ML estimates (not simulated directly).

With ML-r2SCAN, we obtain for the (3 1 0) orthorhombic HgCs2Ge surface in Cmcm, no. 63 a surface energy of 0.20 J m⁻².

With ML-r2SCAN, we obtain for Ag3Sn in contact with 6H-SiC(0001) an interface energy E_int of 1.80 J m⁻².